# Output of a DFT surrogate for materials that may not exist

formula, space group, theory, result
Ba₃Si₂MoO₉, "P6₃/mmc, #194", ML-r2SCAN+U, electron mass m* in the basal (ab) plane 5.2 mₑ
Tl₂MgSe₂O₆, "R3̄m, #166", ML-r2SCAN shifted to the HSE06 gap, zero-frequency electronic birefringence Δn(0) 0.071